Machine-learned estimates follow: all values approximate what the named method would give, and none is a calculation or measurement. Some random noise has been added.

Note that the ML-HSE06 interstitial-to-cluster binding energy for the defect in diamond cubic elemental silicon (Fd-3m) made by adding the Cl_i defect to a vacant site bordered by one Ga in substitutional positions (remark: all defects neutral) is about 4.37 eV.
We consider the Ba–Re complex (Ba_Si–Re_Ge) in zinc-blende Si0.5Ge0.5 (long-range-ordered alloy), for which the ML-HSE06 binding energy (positive if they attract) (between neutral defects) is 1.8 eV.
The entry for a Cr_i-Li_Ge pair in α-germanium records the ML-HSE06 pairing energy for neutral pair from neutral constituents (positive means attraction) as 2.2 eV.
In the case of the defect in diamond cubic Si (Fd-3m) made by adding an extra Cl atom between lattice sites to the dopant-decorated vacancy In3V (remark: all defects neutral), the stepwise interstitial binding energy from ML-HSE06 is 4.2 eV.
In the case of the SSb3V complex in diamond-cubic germanium (Fd-3m), the cluster binding energy (isolated neutral vacancy and dopants minus the neutral cluster) from ML-HSE06 is 6.7 eV.
The ML-HSE06 data give the stepwise interstitial binding energy for the complex formed when one Hf atom in an interstitial position joins a single S2V defect in Ge (remark: all defects neutral) as 2.60 eV.
What does ML-HSE06 give for the interstitial binding energy (relative to the existing neutral cluster and a distant neutral interstitial, positive if bound) of an interstitial Mo atom held at the NV complex in α-germanium? 4.6 eV.
